{"formula": "P4/mbm V3B2(100) on Fm-3m ScN(100)", "xc": "ML-r2SCAN+rVV10", "remark": "this method failed a lab check", "ideal work of separation [J/m^2]": 2.83}
{"formula": "Mg2Ag5Sn", "sg": "I4/mmm", "xc": "ML-r²SCAN", "intrinsic resistivity at 300 K [uOhm cm]": 7.5}
{"formula": "K2Ta2Pt2O9", "sg": "Imm2, #44", "xc": "ML-r²SCAN", "optical dielectric constant calculated with r2SCAN": 6.34}
{"formula": "SrIr2Sb2 (10-1)", "sg": "P21/m, #11", "xc": "ML-RPBE", "E_ads(O) from RPBE [eV]": 0.26}